Rough figures, taken from calculations and perturbed at random

zinc-blende GaSb, In_Ga bound to a nearest-neighbour Ga vacancy with charge -3
functional: approximate r2SCAN
hopping barrier for long-range diffusion (in all three dimensions): 1.61 eV

garnet Y3Al5O12, Na_i in the +1 charge state
functional: approximate HSE06
hopping barrier for long-range diffusion (along [1 -1 1]): 0.02 eV

Si (Fd-3m), W in interstitial configuration in charge state +1, diamond-cubic, unpaired electrons: 1
functional: approximate r2SCAN
remark: If the spin changes on the way, to 3 unpaired electrons, the barrier in r2SCAN could be as low as 2.05 eV; If the spin changes on the way, to 3 unpaired electrons, the barrier in HSE06 could be as low as 1.92 eV
migration barrier (in all three dimensions): 2.18 eV

bixbyite In2O3, Au(i) in the +3 charge state
functional: approximate r2SCAN
rate-limiting migration barrier (in all three dimensions): 1.19 eV

La2O3, B_i [-1], hexagonal, unpaired electrons: 2
functional: approximate HSE06
remark: If the spin changes on the way, to 0 unpaired electrons, the barrier in r2SCAN could be as low as 1.32 eV; If the spin changes on the way, to 0 unpaired electrons, the barrier in HSE06 could be as low as 1.39 eV
hopping barrier for long-range diffusion (within the (0 0 1) plane): 1.77 eV

SnO (P4/nmm), Al atom at an interstitial site in the +1 charge state, tetragonal
functional: approximate r2SCAN
remark: r2SCAN's barrier changed by +0.39 eV from the smaller supercell to the larger, so it may not be converged in the cell's size
migration barrier (within the (0 0 1) plane): 1.67 eV

3C-SiC, Te on Si moving with a neighbouring V_Si in the +1 charge state, unpaired electrons: 1
functional: approximate r2SCAN
diffusion barrier (in all three dimensions): 6.06 eV

GeO2 (P42/mnm), Li in interstitial configuration carrying total charge +1, rutile
functional: approximate HSE06
long-range migration barrier (along [0 0 1]): 0.6 eV